formula & functional & remark & static dielectric constant ε$_0$ \\
\hline
amorphous B62Hf38 oxide & ML-r²SCAN & a learned potential made the glass & 8.8 \\